Machine-learning estimates (not calculations).

[ML-r2SCAN] Ni12AlO26 (R-3), neutral O vacancy: vacancy-induced change in total magnetic moment = 0.004 μB